Calculated results with some random noise added

formula & symmetry & system & functional & remark & result \\
\hline
bixbyite indium sesquioxide & Ia-3 & migration of the copper interstitial, 2+ charge state, unpaired electrons: 1 & approximate r²SCAN & - & E_mig for 3D diffusion 0.21 eV \\
theta-aluminium oxide & - & (H(i)–H(i)) defect complex & approximate HSE06 & - & E_b ((H(i)-H(i))^2+ formed from H(i)^1+ + H(i)^1+, isolated defects minus complex) -0.27 eV \\
wurtzite gallium(III) nitride & - & (Fe(Ga)–In(Ga)) defect complex & approximate HSE06 & - & E_b (Fermi level in the middle of the gap, isolated defects minus complex) -0.32 eV \\
SiO2 & P3221 & Au migration by the interstitial mechanism, α-quartz, charge +1 & approximate r²SCAN & - & migration barrier E_m in the [0 0 1] direction 0.39 eV \\
w-aluminum nitride & - & (Li(Al)–Zn(Al)) defect complex & approximate HSE06 & - & ε(1-/2-) − E_v 1.76 eV \\
wurtzite zinc(II) oxide & P63mc & (Ga(Zn)–Mg(Zn)) defect complex & approximate HSE06 & - & E_b (Fermi level at the valence band maximum, isolated defects minus complex) 0.13 eV \\
zinc blende ZnS & F-43m & (Ag(Zn)–Na(Zn)) defect complex & approximate HSE06 & - & E_b ((Ag(Zn)-Na(Zn))^2- formed from Ag(Zn)^1- + Na(Zn)^1-, isolated defects minus complex) -0.13 eV \\
ordered Hf0.5Zr0.5O2 & Pc & (Sc(Hf)–Ta(Hf)) defect complex, ordered alloy phase & approximate HSE06 & some electrons of Sc_Hf–Ta_Hf(-4) may be the host's own; some electrons of Ta_Hf(-3) may be the host's own & E_b ((Sc(Hf)-Ta(Hf))^4- formed from Sc(Hf)^1- + Ta(Hf)^3-, isolated defects minus complex) 0.13 eV \\
polar orthorhombic hafnium dioxide & Pca21 & (Al(Hf)–F(O)) defect complex & approximate HSE06 & - & E_b ((Al(Hf)-F(O))^0 formed from Al(Hf)^1- + F(O)^1+, isolated defects minus complex) 0.45 eV \\
diamond-cubic silicon & Fd-3m & migration of the platinum interstitial, neutral charge state & approximate HSE06 & - & E_mig for 3D diffusion 0.1 eV \\
α-quartz GeO2 & P3121 & F on O's site next to a vacancy of Ge & approximate HSE06 & a lower state of F_O–v_Ge(+2) may be missing; F_O–v_Ge can rearrange into a lower defect; v_Ge can rearrange into a lower defect & E_b ((F(O)-V(Ge))^2+ formed from F(O)^1+ + V(Ge)^0 + h⁺, isolated defects minus complex) 4.4 eV \\
diamond-cubic germanium & Fd-3m & (B(Ge)–H(i)) defect complex & approximate HSE06 & - & E_b (Fermi level at the conduction band minimum, isolated defects minus complex) 0.12 eV \\
2H-molybdenum(IV) sulfide & P63/mmc & (Ti(Mo)–V(Mo)) defect complex & approximate HSE06 & - & ε(1-/2-) − E_v 0.55 eV \\
4H-SiC & P63mc & vanadium (V, which isn't a vacancy) on Si's site next to a vacancy of Si & approximate HSE06 & vanadium_Si–v_Si(0) can rearrange into a lower defect; vanadium_Si–v_Si can rearrange into a lower defect; v_Si can rearrange into a lower defect & E_b (neutral defects, isolated defects minus complex) 1.11 eV \\
disilicon dinitride oxide (Si2N2O) & Cmc21 & (F(O)–V(O)) defect complex & approximate HSE06 & - & ε(1+/1-) − E_v 3.78 eV \\
hexagonal La2O3 & P-3m1 & Al on La's site next to N on O's site & approximate HSE06 & Al_La–N_O(+5) may not be converged & ε(5+/4+) − E_v 1.75 eV \\
beta-gallia & - & (Ca(Ga)–Li(i)) defect complex & approximate HSE06 & - & E_b (neutral defects, isolated defects minus complex) 4.45 eV \\
monoclinic ZrO2 & P21/c & Nb on Zr's site next to interstitial F & approximate HSE06 & Nb_Zr–F_i(+2) can rearrange into a lower defect; Nb_Zr–F_i(+2) is lower with its parts further apart; Nb_Zr–F_i can rearrange into a lower defect; the host may rearrange around Nb_Zr–F_i(+2) & ε(2+/1+) − E_v 0.43 eV \\
cubic diamond (carbon) & - & (O(C)–V(C)) defect complex & approximate HSE06 & - & E_b (Fermi level in the middle of the gap, isolated defects minus complex) 4.98 eV \\
c-boron nitride & - & (Be(B)–C(N)) defect complex & approximate HSE06 & - & E_b ((Be(B)-C(N))^1- formed from Be(B)^1- + C(N)^0, isolated defects minus complex) 0.24 eV \\
rhombohedral LaAlO3 & R-3c & Ca on La's site next to Hf on Al's site & approximate HSE06 & - & E_b ((Ca(La)-Hf(Al))^1+ formed from Ca(La)^0 + Hf(Al)^1+, isolated defects minus complex) 0.1 eV \\
fluorite-type calcium fluoride & Fm-3m & migration of the chlorine interstitial, 1+ charge state & approximate r²SCAN & - & E_mig for 3D diffusion 1.07 eV \\
zinc-blende GaP & F-43m & Cd on Ga's site next to S on P's site & approximate HSE06 & - & E_b (neutral defects, isolated defects minus complex) 2.79 eV \\
fcc copper & Fm-3m & vacancy-assisted diffusion of substitutional titanium on copper sites & approximate r²SCAN & - & E_mig for 3D diffusion 0.6 eV \\
bixbyite scandium(III) oxide & Ia-3 & migration of the magnesium interstitial, 2+ charge state & approximate HSE06 & 1 of the search's elastic bands or relaxations gave no result, which could hide a lower path & E_mig for 3D diffusion 1.61 eV \\
2H-tungsten diselenide & - & (Re(W)–V(Se)) defect complex & approximate HSE06 & - & E_c − ε(0/1-) 0.82 eV \\
IGZO (InGaZnO4) & P2/m & (W(In)–Zn(Ga)) defect complex, ordered alloy phase & approximate HSE06 & - & ε(1+/0) − E_v 2.75 eV \\
fcc platinum & Fm-3m & vacancy-assisted diffusion of substitutional tin on platinum sites & approximate r²SCAN & - & E_mig for 3D diffusion 1.35 eV \\
cubic Y2O3 & Ia-3 & interstitial O & approximate HSE06 & - & ε(1+/0) − E_v 1.05 eV \\